ML estimates (not calculations):

compound; space group; method; result
film of bcc W(110) on BaSiO3(001); -; ML-r²SCAN+rVV10; minimum distance across the interface d_min 2.09 Å
K5Na(S2O6)2H2; P4/mnc; ML-r²SCAN; electron effective mass along c 2.81 m_0